A fitted model's guesses for materials that may not exist.

* tetragonal TaO₂(110)/tetragonal Sr₄P₂O(001) interface: ML-r2SCAN+rVV10 (remark: this method failed a lab check) ideal work of separation (W_sep) 1.2 J/m^2
* Si₆₇Fe₂₆Ti₇ glass: ML-r2SCAN (remark: a learned potential made the glass) density ρ 4.9 g/cm3
* TiCa₂O₄ (P4₁22), vacancy-mediated Ca self-diffusion, ion charge: 2, path: the easiest: ML-HSE06 on a learned potential's paths diffusion barrier 0.7 eV
* La₂H₃ (R-3c): ML-r2SCAN shear modulus of elasticity 26 GPa
* InVTi₂ (001) surface (Cmcm): ML-r2SCAN E_surf 1.8 J/m^2
* RuRaO₄ (101) surface (Pnma), from the bulk band edges: ML-HSE06 valence band maximum below the vacuum level 5.9 eV
* K2Nb3As6 (Amm2): ML-r2SCAN formation energy per atom -0.6 eV/atom
* Ti₁₄Mn₁₄Si₁₄Ge₇Ir₃Rh₁₄ (P-4m2): ML-r2SCAN predicted band gap 0.0 eV
* BiICl₄ (221) surface (C2/c): ML-r2SCAN+rVV10 E_surf 0.2 J/m^2
* RbB₂F₇ (P1): ML-PBEsol+U ε(0) 4.7
* amorphous Si42Al31Ta27 oxide: an ML model of a learned potential density ρ 3.7 g/cm3
* CaZnO₂ (0001) surface (R-3m): ML-r2SCAN valence band maximum below the vacuum level 5.5 eV
* Fe₂La₂C₃ (C2/m): ML-r2SCAN+D4, from the Fermi surface ⟨ωp⟩ 1.8 eV
* Cu₂LuSi₂ (103) surface (I4/mmm): ML-RPBE DFT (RPBE) adsorption energy for N* -0.5 eV
* Sc₃Na₃TeSe₈ (R-3m): ML-r2SCAN electron effective mass 0.7 m_e
* NiSr₂As₂ (C2/m): ML-r2SCAN shear modulus of elasticity 32 GPa
* largely disordered AuTi/a-HfO₂, with 7 interfacial O atoms per nm²: ML-r2SCAN (remark: a learned potential made the glass) unrelaxed work of separation 3.9 J/m^2
* amorphous As76Ta14Ti10 oxide: ML-HSE06 (remark: a learned potential made the glass) predicted electronic gap counting tail states 4.4 eV
* KPtY2 (P-3m1): ML-r2SCAN+rVV10 predicted band gap 0.0 eV
* BiY₄Te₂Se (111) surface (P2/m): ML-r2SCAN+rVV10 work function 3.1 eV
* RhMgLiO₄ (011) surface (Imma), from the bulk band edges: ML-r2SCAN valence band maximum below the vacuum level 4.6 eV
* Sr4NbV4As3O4 (P4/mmm): ML-HSE06 predicted band gap 0.0 eV
* LiBiMgF6 (P-31c): ML-r2SCAN electron effective mass 1.1 m_e
* Pt₃Sn/a-HfSiO₄, with 7 interfacial O atoms per nm²: ML-r2SCAN (remark: a learned potential made the glass) unrelaxed work of separation 1.6 J/m^2
* ZnCu₂V (Pmma): ML-r2SCAN K0 141 GPa
* a-SiO₂/a-HfO₂ heterostructure with a ternary oxide interlayer of 50 cation% Ba and 50 cation% Pm: ML-r2SCAN (remark: a learned potential made the glass; this method failed a lab check; the HfO2 is largely crystalline) Vt shift -1.02 V
* Ca2Nb2S7 (P-31m): ML-r2SCAN ε(0) 17
* orthorhombic BaTiO₃(010) covered by cubic RuAl(100): ML-r2SCAN+rVV10 with HSE06 band edges (remark: this method failed a lab check) electron injection barrier 0.3 eV
* a-Mg₀.₆Sr₀.₄O/GaN: ML-r2SCAN with hybrid band edges (remark: a learned potential made the glass; this method failed a lab check) conduction band offset ΔEc (positive if lower in the semiconductor) 1.2 eV
* CuFeTeS (I212121), at 300 K: ML-r2SCAN+rVV10 lattice thermal conductivity κ_pure of isotopically pure material 5 W/(m·K)
* P63mc AlN(10-10) on F-43m GaAs(100), fit 2: ML-r2SCAN+rVV10 with HSE06 band edges valence band offset ΔEv (positive if lower in the substrate) -2.4 eV
* GdOI (C2/m), at 300 K: ML-r2SCAN+rVV10 lattice thermal conductivity κ_pure of isotopically pure material 4 W/(m·K)